Machine-learned estimates follow: all values approximate what the named method would give, and none is a calculation or measurement. Some random noise has been added.

Next is Cl at the O position complexed with Li at the Al position in alpha-aluminum oxide, where estimated DFT-HSE06 puts the binding energy E$_b$ (neutral pair from neutral constituents, positive = bound) at about 6.9 eV.
For Te on O's site next to interstitial vanadium in α-quartz SiO2 (P3221), the binding energy of the complex (energy released on pairing) for neutral defects at the estimated DFT-HSE06 level of theory is -0.5 eV.
Here the binding energy (positive if they attract) (between neutral defects) for a H atom occupying a C lattice site adjacent to a Te atom occupying a C lattice site in 4H-SiC is given by estimated DFT-HSE06 as 4.15 eV.
The estimated DFT-HSE06 binding energy (positive if they attract) (between neutral defects) for the Nb_Hf–As_O center in monoclinic HfO2 is about 2.97 eV.
The estimated DFT-HSE06 value of the defect binding energy (pair and separate parts all uncharged, positive means bound) for a pair of adjacent defects in 1L WS2 comprising molybdenum at a site normally held by W and a single W vacancy is about 0.2 eV.
With estimated DFT-HSE06, the binding energy of the complex (energy cost of separating the pair) for neutral pair from neutral constituents for N on O's site next to P on O's site in bixbyite In2O3 (Ia-3) is about 1.5 eV.
The estimated DFT-HSE06 pairing energy for neutral pair from neutral constituents (energy released on pairing) for B on Cu's site next to C on O's site in Cu2O (Pn-3m) is 2.28 eV.
Estimated DFT-HSE06 pairwise binding energy for the nearest-neighbour pair of an added scandium atom on top of the layer and an extra sodium atom on the monolayer in 1L WSe2 (remark: all defects neutral): 1.5 eV.
In the case of a pair made of bromine substituting for oxygen and the indium vacancy (Br(O)–V(In)) in cubic indium(III) oxide, the complex binding energy (> 0 is attractive) for neutral pair from neutral constituents from estimated DFT-HSE06 is 4.90 eV.
In estimated DFT-HSE06, the E$_{b}$ (neutral defects, positive = bound) associated with a Nb interstitial defect neighboring a Zr interstitial defect in zinc blende indium monophosphide is 0.77 eV.
We consider the complex formed by a substitutional bismuth impurity at the oxygen site and an interstitial niobium atom in α-quartz germanium dioxide (P3121, No. 152), for which the estimated DFT-HSE06 E_bind (energy released on pairing) for neutral defects is 1.7 eV.
